Machine-learning estimates, not calculations

Ni3C(01-12)/hexagonal GaN(10-10) stack by surrogate r2SCAN+rVV10 (remark: this method failed a lab check: work of separation) => work of separation 2.5 J/m²